| Compound | Space group | Theory | Bulk modulus [GPa] |
|---|---|---|---|
| Sm$_{4}$ScCo$_{2}$Pd$_{7}$ intermetallic | Pmmm, #47 | ML-r2SCAN | 107 |